Values estimated by a neural network (not first-principles results)

Calculations on Li₂ZnGe in No. 216 with ML-r2SCAN yield a total infrared intensity of 1914 km/mol.
With ML-r2SCAN+U and HSE06, we obtain for LaMoO₄ in No. 125 a total infrared intensity of 6370 km/mol.
Calculations on LiMgSb in Pnma with ML-r2SCAN yield a total infrared intensity of 1124 km/mol.
Calculations on UO₃ in No. 7 with ML-r2SCAN yield a total infrared intensity of 5471 km/mol.
With ML-r2SCAN, we obtain for Y₂HfO₅ in No. 63 a total infrared intensity of 7681 km/mol.
Calculations on Al2CrGe2P2O13 in P-1 with ML-r2SCAN+U and HSE06 yield a total infrared intensity of 15460 km/mol.
With ML-r2SCAN+U and HSE06, we obtain for ZnNi₉O₁₀ in No. 2 a total infrared intensity of 10971 km/mol.
Calculations on K2La3NdAg2S8 in Cmcm with ML-r2SCAN yield a total infrared intensity of 5179 km/mol.
With ML-r2SCAN+rVV10 and r2SCAN, we obtain for Ba₃PN in No. 221 a total infrared intensity of 6482 km/mol.
Calculations on NiFeTi4O10 in Amm2 with ML-r2SCAN+U and HSE06 yield a total infrared intensity of 23920 km/mol.
With ML-r2SCAN, we obtain for Lu₅Y₅Pt₈Cu₂Sn₂Sb₈ in No. 82 a total infrared intensity of 2676 km/mol.
Calculations on VAs₂O₆ in No. 15 with ML-r2SCAN+U and HSE06 yield a total infrared intensity of 8426 km/mol.